At the ML-r2SCAN meta-GGA level, BaTi14Re5OsB18 (space group Pm) shows a modulus of rigidity of 150 GPa. At the ML-r2SCANh level, tetragonal Ba₂₄ThZr₂RuO₃₂ (space group P4/mmm) shows a predicted band gap of 1.9 eV. According to ML-r2SCAN meta-GGA, orthorhombic CaGa₂B₂O₇ (space group Cmcm) has a clamped-ion dielectric permittivity ε(∞) of 3.0. According to ML-r2SCAN+rVV10 with HSE06 band edges, monolayer WSe2 on Au(110) (remark: this method failed a lab check) has a φBn of 0.7 eV. According to ML-r2SCAN meta-GGA, VMn4Al8 (space group I4/mmm) has a B0 of 103 GPa. According to ML-HSE06 hybrid DFT, triclinic C₂₈H₂₆TlN₄O₆ (space group P-1) has a predicted band gap of 3.1 eV. According to ML-r2SCAN meta-GGA, Sr12SiSn14Au2O7 (space group Pnma) has a plasma frequency of 2.0 eV. At the ML-r2SCAN meta-GGA level, a dilute Pt solute in Ru (space group P63/mmc) shows an E_sol relative to the pure solute element of 0.1 eV.